ML-r²SCAN with HSE06's shift gives amorphous ZrTiOx (Zr:Ti = 85:15) (remark: a learned potential made the glass; this method failed a lab check) a predicted optical band gap Eg from the Tauc plot of 4.5 eV. ML-r²SCAN with HSE06's shift gives amorphous Hf73Zr22Sc5 oxide (remark: a learned potential made the glass; this method failed a lab check) a predicted optical band gap Eg from the Tauc plot of 5.3 eV.